According to ML-HSE06, HfCs$_4$SiF$_{14}$ (C2/m) has an estimated band-gap energy of 5.69 eV. According to ML-HSEsol, Cd8As2RuI13 (Pma2) has an estimated band-gap energy of 1.43 eV. According to ML-HSE06, Tl$_2$KRbO$_2$ (Cm) has an estimated band-gap energy of 2.07 eV. At the ML-HSE06 level, In6Ag3Bi7Pb6S27 (P1) shows an estimated band-gap energy of 1.66 eV. At the ML-HSE06 level, BaZn3O4 (Pnma) shows an estimated band-gap energy of 3.17 eV. At the ML-HSE06 level, As$_{17}$Te$_3$ (Pmma) shows an estimated band-gap energy of 0.00 eV. According to an ML model of an optimally tuned hybrid, bismuth mononitride (BiN) (F$\bar{4}$3m) has an estimated band-gap energy of 0.53 eV. At the ML-HSE06 level, Li7Cu7Ru7Pb7O37 (Pmmm) shows an estimated band-gap energy of 0.06 eV. According to ML-HSE06, In$_5$Na$_6$Rb$_5$K$_4$Br$_{30}$ (C2/m) has an estimated band-gap energy of 3.55 eV. According to ML-HSE06, Lu$_2$Ba$_2$Se$_5$ (Cmc2$_1$) has an estimated band-gap energy of 2.17 eV. According to ML-HSE06, Bi$_3$NpC$_4$F$_4$ (Pbcm) has an estimated band-gap energy of 0.32 eV. According to ML-HSE06, SrRu$_2$H$_{14}$B$_2$ (Pm) has an estimated band-gap energy of 4.03 eV. At the ML-HSE06 level, AlLi$_2$B$_5$O$_{10}$ (P2$_1$/c) shows an estimated band-gap energy of 7.56 eV. At the ML-HSE06 level, W$_4$V$_2$O$_{17}$ (C2/m) shows an estimated band-gap energy of 2.38 eV. At the ML-HSE06 level, Zn$_7$RuAs$_{16}$ (I222) shows an estimated band-gap energy of 0.94 eV. According to ML-HSE06, In$_2$Li$_2$OS$_3$ (C2) has an estimated band-gap energy of 2.90 eV. According to ML-HSE06, UNa$_2$GeO$_6$ (P4$_2$/m) has an estimated band-gap energy of 4.32 eV. According to ML-HSE06, Fe$_4$TlYK$_2$Cl$_{16}$ (C2/m) has an estimated band-gap energy of 2.59 eV. At the ML-HSE06 level, lanthanum orthovanadate (LaVO$_4$) (Cmcm) shows an estimated band-gap energy of 5.04 eV. According to ML-HSE06, CdCe$_3$SiS$_7$ (P6$_3$) has an estimated band-gap energy of 2.53 eV. According to ML-HSE06, MgPdAs (Pnma) has an estimated band-gap energy of 0.00 eV. According to ML-HSE06, RhLa$_5$Sr$_2$O$_{11}$ (C2/c) has an estimated band-gap energy of 3.54 eV. According to ML-HSE06, TiTh$_2$SiSe$_3$S$_3$ (P1) has an estimated band-gap energy of 1.01 eV. According to ML-HSE06, CrMnBi$_2$O$_6$ (P1) has an estimated band-gap energy of 2.12 eV.